Machine-learning estimates for known or invented materials (not first-principles results).

| crystal | space group | theory | formation energy [eV/atom] |
|---|---|---|---|
| monoclinic Mn5Sn3Ge2O20 | P2/m, no. 10 | ML-r²SCAN+U | -1.87 |